Estimated by a model fitted to DFT

At the ML-HSE06 level, a single Sc atom replacing Hf directly beside Ta occupying one Hf site in ferroelectric orthorhombic HfO2 shows a binding energy (positive if they attract) (between neutral defects) of 4.22 eV. According to estimated HSE06, substitutional vanadium paired with a manganese interstitial in Ge has an E_bind (vanadium_Ge^- + Mn_i^+ → (vanadium_Ge–Mn_i)^0, energy released on pairing) of 1.14 eV.